At the ML-r²SCAN with HSE06 band edges level, Sn on In's site in Mg2InSbN4 [Pmn21] (remark: further charges may be stable) shows a trap level Et − Ev (-1/0) of 2.58 eV.
According to ML-r²SCAN+rVV10 with HSE06 band edges, CsCl-type ThTe (110) deposited on tetragonal Ba3TiS5 (001) (remark: this method failed a lab check) has a Schottky barrier to the conduction band of 0.20 eV.
At the ML-r²SCAN+rVV10 level, NaSrI2Br [Pnma, #62] (remark: without LO-TO splitting) shows a top zone-centre optical mode of 172 cm-1.
According to ML-r²SCAN+rVV10 with HSE06 band edges, a tetragonal PbClF (001)/monoclinic Gd3BiO3 (100) stack (remark: 4f levels left out) has a valence band step from the substrate to the film of -4.72 eV.
According to ML-HSE06, amorphous Ge72Al15Ta13 oxide (remark: a learned potential made the glass) has a predicted bandgap with tail states of 4.80 eV.
According to ML-r²SCAN+rVV10 with HSE06 band edges, Fm-3m Ca(110) on R-3c TeO3(12-32) (remark: this method failed a lab check) has a Schottky barrier to the conduction band of -0.33 eV.
According to ML-r2SCAN, TiPt3 on β-Ga2O3(001) has a γ_int of 0.82 J/m2.
At the ML-r²SCAN+rVV10 level, the Sb–O exchange defect in Ti2Sb3Se2O3 [I4/mmm, #139] (charge: 0) shows an energy required to interchange two atoms on nearby lattice sites of 3.93 eV.
At the ML-r2SCAN level, nickel-hafnium-zirconium glass (91 at.% Ni, 5 at.% Hf and 4 at.% Zr) (remark: a learned potential made the glass) shows a ρ of 9.54 g/cm^3.
At the ML-r2SCAN level, Sc3Ta9In2Rh2 [P4/mmm, #123] shows a ΔHf of -0.20 eV/atom.
At the ML-HSE06+SOC level, the junction between In0.0625Ga0.9375As and Si0.53125Ge0.46875 grown on Ge(110) (remark: this method failed a lab check) shows a valence band step from the second layer to the first layer of -0.18 eV.
According to ML-r2SCAN, CaRh2O4 [Pmmn] has a hole effective mass mp* of 4.7 m₀.
At the ML model of a learned potential level, gallium-germanium-selenium-sulfur glass (28 at.% Ga, 27 at.% Ge, 31 at.% Se and 14 at.% S) shows a ρ of 4.43 g/cm^3.
According to ML-r²SCAN+rVV10, a tetragonal NbP (101)/monoclinic ScAl3N4 (010) [wurtzite (11-20)] junction (remark: this method failed a lab check) has a W_sep of 1.88 J/m2.
At the ML-r2SCAN level, La2Ir2Ge [Pnma, #62] shows a compression modulus of 100 GPa.
At the ML-r2SCAN level, the (10-3) surface of Ba4Si4C3 [P21] (from the bulk band edges) shows an ionisation energy of 2.69 eV.
At the ML-r²SCAN+rVV10 level, Sr4NiN [C2/m, #12] shows a Drude plasma energy ħΩ_p of 2.35 eV.
According to ML-r²SCAN with HSE06's shift, tin-germanium-arsenic-tellurium glass (11 at.% Sn, 21 at.% Ge, 17 at.% As and 51 at.% Te) (remark: a learned potential made the glass; this method failed a lab check) has a predicted band gap energy by the Tauc method of 0.43 eV.
According to ML-r²SCAN with HSE06's shift, Al-Y-P-Zr-O glass (cation ratio Al:Y:P:Zr = 61:20:14:5) (remark: a learned potential made the glass; this method failed a lab check) has a predicted band gap energy by the Tauc method of 5.97 eV.
According to ML-r²SCAN+rVV10, Ba3Al2As4 [Pnma, #62] has a compression modulus of 43.7 GPa.
At the ML model of a dielectric-dependent hybrid+SOC level, the junction between BaGeO3 and AgSbO3 grown on SrTiO3(001) (remark: this method failed a lab check) shows a conduction band step from the first layer to the second layer of -0.42 eV.
According to ML-r2SCAN, Y4NiO7 [C2/m, #12] has a ΔHf of -3.38 eV/atom.
At the ML-r2SCAN level, the Au–Ca exchange defect in Ca4AuIn [C2/c, #15] (charge: 0) shows an energy required to interchange two atoms on nearby lattice sites of 1.61 eV.
According to ML-r²SCAN+rVV10, a tetragonal Hf5Te4 (110)/cubic BaS (100) junction (remark: this method failed a lab check) has a W_sep of 0.56 J/m2.
According to ML-r2SCAN, Ti4Rh5FeSi2 [P2/m, #10] has a predicted electronic band gap of 0.00 eV.
According to ML-r²SCAN with hybrid band edges, GaN with an a-B0.8Ti0.2O1.16N0.29 overlayer (remark: a learned potential made the glass; this method failed a lab check) has a conduction band offset (barrier for electrons) of 2.24 eV.
At the ML-r²SCAN+rVV10 level, Ca2GaSbO6 [R3, #146] shows a hole effective mass mp* of 3.8 m₀.
At the ML-r2SCAN level, Sc3SSe [P21/m] shows a compression modulus of 81 GPa.
At the ML-r²SCAN+rVV10 level, Rb5YAg2PbO6 [P2/m, #10] shows a hole effective mass mp* of 2.86 m₀.
According to ML-HSE06+SOC, In0.25Ga0.75As/Al0.25Ga0.75As0.5625Sb0.4375 on InP(001) (remark: this method failed a lab check) has a conduction band step from the first layer to the second layer of 0.58 eV.
At the ML-r2SCAN level, La6CuBi2 [P-62m, #189] shows a compression modulus of 43.1 GPa.
At the ML-r2SCAN level, BaCaAu2Al4 [Amm2] shows a ΔHf of -0.57 eV/atom.